These calculated values have been blurred a little, so none is exact.

We consider a monoclinic ZrO2(11-1)/M'-GdTaO4(11-1) junction, for which the approximate r²SCAN+rVV10 work of separation W_sep is about 2.53 J/m².
Within approximate DFT-HSE06, the binding energy of the complex for neutral pair from neutral constituents (positive means attraction) for a pair made of substitutional Al on the Zn site and substitutional Mg on the Zn site in monoclinic IGZO (P2/m, #10, compositionally ordered alloy) comes to about 0.4 eV.
For a pair made of substitutional Te on the Sb site and substitutional Te on the Sb site in gallium antimonide, the approximate DFT-HSE06 binding energy of the complex for neutral pair from neutral constituents (positive means attraction) is -0.22 eV.
The approximate DFT-HSE06 data give the energy barrier for three-dimensional migration for diffusion of interstitial Ta in bixbyite yttrium oxide (q=+5) (remark: r2SCAN's barrier changed by -0.42 eV from the smaller supercell to the larger, so it may not be converged in the cell's size; In r2SCAN a form with the displaced host atom further from the guest, or the host further rearranged, lies up to 0.8 eV below the lowest compact form) as about 1.7 eV.
Estimated (4+/2+) thermodynamic transition level above the valence band edge for a tellurium divacancy in zinc telluride (remark: v_Te–v_Te can rearrange into a lower defect) (approximate DFT-r2SCAN): about -0.50 eV.
The approximate DFT-HSE06 data give the binding energy of the complex for n-type limit, E_F = E_c (positive means attraction) for a pair made of substitutional B on the Si site and substitutional P on the C site in 4H-silicon carbide (remark: B_Si–P_C(0) can rearrange into a lower defect) as 1.40 eV.
Our approximate DFT-HSE06 estimate of the (0/−) thermodynamic transition level below the conduction band edge for a pair made of substitutional O on the N site and a Si-on-N antisite in beta-silicon nitride is about 2.23 eV.
The approximate DFT-r2SCAN value of the upper bound on the 3D migration barrier for Sn migration by the interstitial mechanism in HfO2 (P21/c, monoclinic, charge 0) is about 2.36 eV.
Based on approximate DFT-HSE06, the (0/−) thermodynamic transition level above the valence band edge for a pair made of substitutional C on the O site and substitutional Zr on the Al site in sapphire (alumina) is estimated at about 4.2 eV.
Going by approximate DFT-HSE06, the metastable (3−/4−) thermodynamic transition level above the valence band edge for a pair made of substitutional O on the N site and a Si-on-N antisite in β-silicon nitride (remark: some electrons of O_N–Si_N(-4) may be the host's own; O_N–Si_N(-4) may not be converged) should be 5.2 eV.
